Learned estimates of DFT results for real and hypothetical materials:

According to ML-DFT-HSE06, LiClO₄·H₂O (No. 15) has a static dielectric constant ε0 of 5.96.

According to ML-DFT-r2SCAN, the barium aluminum indium oxide BaAl₅InO₁₀ (No. 185) has a static dielectric constant ε0 of 11.7.

According to ML-r2SCAN+U, with HSE06's ε∞, Hg₂OCl (No. 15) has a static dielectric constant ε0 of 13.8.

At the ML-r2SCAN and r2SCAN+rVV10 level, the rubidium cadmium palladium bromide Rb₂Cd₂PdBr₈ (No. 12) shows a static dielectric constant ε0 of 6.9.

According to ML-r2SCAN and r2SCAN+rVV10, Li₃SbSe₃ (No. 161) has a static dielectric constant ε0 of 11.4.

At the ML-r2SCAN and r2SCAN+rVV10 level, Sr2La2O5 (Cmcm) shows a static dielectric constant ε0 of 22.0.

According to ML-DFT-r2SCAN, ZrS₂O₆ (No. 4) has a static dielectric constant ε0 of 9.3.

According to ML-r2SCAN+U and HSE06, the copper chromium tungsten oxide Cu₃CrW₂O₉ (No. 12) has a static dielectric constant ε0 of 26.4.

According to ML-r2SCAN and r2SCAN+rVV10, AsN₂F₃ (No. 92) has a static dielectric constant ε0 of 3.69.

At the ML-r2SCANh level, AgScO2 (R3m) shows a static dielectric constant ε0 of 12.7.

At the ML-r2SCAN and r2SCAN+rVV10 level, Si4SnGeSe12 (C2/c) shows a static dielectric constant ε0 of 8.5.

At the ML-DFT-r2SCAN level, the indium aluminum nitride In₃Al₂N₅ (No. 4) shows a static dielectric constant ε0 of 10.8.

According to ML-r2SCAN+U and HSE06, ZrV4CrTcO12 (P42nm) has a static dielectric constant ε0 of 24.5.

At the ML-DFT-PBEsol level, YSiBO5 (P3121) shows a static dielectric constant ε0 of 11.1.

According to ML-r2SCAN+U, with HSE06's ε∞, LaFeO₃ (lanthanum orthoferrite) (No. 185) has a static dielectric constant ε0 of 20.4.

At the ML-r2SCAN+U, with HSE06's ε∞ level, the barium magnesium titanium oxide Ba₂Mg₂TiO₈ (No. 9) shows a static dielectric constant ε0 of 14.4.

According to ML-DFT-r2SCAN, SrTm2O4 (Cmcm) has a static dielectric constant ε0 of 17.2.

According to ML-DFT-r2SCAN, the sodium zinc aluminum sulfide NaZnAlS₃ (No. 31) has a static dielectric constant ε0 of 7.3.

According to ML-DFT-r2SCAN, Sr₆MgSnB₆O₁₈ (No. 148) has a static dielectric constant ε0 of 10.0.

According to ML-PBE0, monoclinic erbium niobate has a static dielectric constant ε0 of 19.3.

According to ML-DFT-r2SCAN, Sn₂TlRb₄Te₄S₃ (No. 2) has a static dielectric constant ε0 of 10.2.

According to ML-HSEsol, SnAlGaTc₂Si (No. 99) has a static dielectric constant ε0 of 44.4.

At the ML-DFT-r2SCAN level, the gallium titanium niobium oxide GaTi₂NbO₈ (No. 121) shows a static dielectric constant ε0 of 66.

According to ML-DFT-r2SCAN, Tb4Nd2Ga4O15 (Cm) has a static dielectric constant ε0 of 22.1.